| compound | symmetry | case | theory | remark | result |
|---|---|---|---|---|---|
| ZrTe(10-10)/TlI(010) junction | - | - | ML-r²SCAN+rVV10 | this method failed a lab check | work of separation per unit area 0.29 J/m2 |
| K2TiHF7 | P21/m | - | ML-r²SCAN | - | effective mass of holes 27.2 m0 |
| Cs2LiNd(BO3)2 | Pbcm | neodymium-on-boron antisite (Nd_B), in the growth that favours it most | ML-r²SCAN with HSE06 band edges | further charges may be stable | E_form (EF at midgap) 1.89 eV |
| Pt2Sn3/AlP(001) | - | - | ML-r²SCAN with HSE06 band edges | this method failed a lab check | n-type Schottky barrier 0.87 eV |
| Sb2Te3 | R-3m | Nb on Te's site, in the growth that favours it most | ML-r²SCAN+rVV10 with HSE06 band edges | further charges may be stable | E_form (EF at midgap) 2.28 eV |
| MgSO4 | C2/m | neutral oxygen vacancy (V_O), O-rich | ML-r²SCAN+rVV10 | - | defect formation energy 2.96 eV |
| InGaAs2(112) [zincblende (110)] with a La2TiO5(100) overlayer | - | - | ML-r²SCAN+rVV10 with HSE06 band edges | - | valence-band edge of La2TiO5 above that of InGaAs2 -3.08 eV |
| Rh | Fm-3m | dilute Mn impurity | ML-r²SCAN | - | ΔH_sol (elemental solute reference) -0.84 eV |
| AgMg(110) deposited on LiYF4(101) (scheelite structure) | - | - | ML-r²SCAN+rVV10 | this method failed a lab check | interface separation energy 0.55 J/m2 |
| melt-quenched amorphous Si0.58Ca0.22Nb0.2O1.88 | - | - | ML-r²SCAN+rVV10 | a learned potential made the glass | mass per unit volume 2.99 g cm⁻³ |
| amorphous AlBO3 on Si | - | - | ML-r²SCAN with hybrid band edges | a learned potential made the glass; this method failed a lab check | conduction-band edge of AlBO3 above that of Si 2.38 eV |
| CuTm3As2Se2 | P-4m2 | arsenic-on-selenium antisite (As_Se), in the growth that favours it most | ML-r²SCAN with HSE06 band edges | further charges may be stable | E_form (EF at midgap) 0.40 eV |